## Pt2MnHf (space group P4/mmm)
ML-r²SCAN results
volumetric mass density: 16.1 g/cm3

## ZrSrSe3 (space group P6_3/mmc)
ML-r2SCAN+rVV10 results
spectral width of the indefinite-permittivity range: 0.000 eV